Machine-learning estimates, not calculations

compound & method & remark & work of separation [J/m²] \\
\hline
Ti$_2$N(210) [P4$_2$/mnm] with a TiIr$_3$(110) [Pm$\bar{3}$m] overlayer & ML-predicted r2SCAN+rVV10 & - & 5 \\
AgScO$_2$(11$\bar{2}$0) [R$\bar{3}$m] with a Ta$_4$AlC$_3$(0001) [P6$_3$/mmc] overlayer & ML-predicted r2SCAN+rVV10 & this method failed a lab check: work of separation & 2.6 \\
SiC(100) [F$\bar{4}$3m] with a LaS(100) [Fm$\bar{3}$m] overlayer & ML-predicted r2SCAN+rVV10 & this method failed a lab check: work of separation & 3.4 \\
Ag(001)–rutile-structured RuO$_2$(101) interface & ML-predicted r2SCAN+rVV10 & this method has passed no lab check, and failed one on pairs that react & 1.4 \\
TeO$_2$(110) [P4$_1$2$_1$2] with a Mg$_3$BN$_3$(10$\bar{1}$0) [P6$_3$/mmc] overlayer & ML-predicted r2SCAN+rVV10 & - & 1.5 \\
YH$_2$(110) [Fm$\bar{3}$m] with a FeB(001) [Pnma] overlayer & ML-predicted r2SCAN+rVV10 & - & 1.9 \\
PrOCl(001) [P4/nmm] with a VNi$_3$(001) [I4/mmm] overlayer & ML-predicted r2SCAN+rVV10 & this method failed a lab check: work of separation & 0.8 \\
Os(0001)–olivine-structured BeAl$_2$O$_4$(101) interface & ML-predicted r2SCAN+rVV10 & this method failed a lab check: a work of adhesion's change between two substrates & 1.4 \\
CaTiO$_3$(100) [Pnma] with a KCl(110) [Fm$\bar{3}$m] overlayer & ML-predicted r2SCAN+rVV10 & - & 0.5 \\
CaTiO$_3$(010) [Pnma] with a Nb(110) [Im$\bar{3}$m] overlayer & ML-predicted r2SCAN+rVV10 & this method failed a lab check: work of separation & 2.5 \\
Fd-3m PrMg2(100) on Cmc21 WP2(010) & ML-predicted r2SCAN+rVV10 & - & 2.7 \\
Ba$_2$OTe(001) [P4/nmm] with a BiInO$_3$(110) [Pna2$_1$] overlayer & ML-predicted r2SCAN+rVV10 & - & 0.5 \\
Al(111)–MnP-structured PtSi(011) interface & ML-predicted r2SCAN+rVV10 & this method has passed no lab check, and failed one on pairs that react & 2.1 \\
P-3m1 TiSe2(0001) on Fm-3m Ca(100) & ML-predicted r2SCAN+rVV10 & - & 2 \\
P4/mmm MnIr(110) on Pnma Ni2Ge(100) & ML-predicted r2SCAN+rVV10 & - & 3.8 \\
BeSe(110) [F$\bar{4}$3m] with a Na(110) [Im$\bar{3}$m] overlayer & ML-predicted r2SCAN+rVV10 & this method failed a lab check: work of separation & 0.5 \\